# Learned estimates of DFT results for known or invented materials

Calculations on amorphous SiO2/HfO2 with an oxide layer of 75% Ta and 25% Ra with ML-r2SCAN (remark: a learned potential made the glass; this method failed a lab check; the HfO2 is largely crystalline) yield a threshold shift of -0.56 V.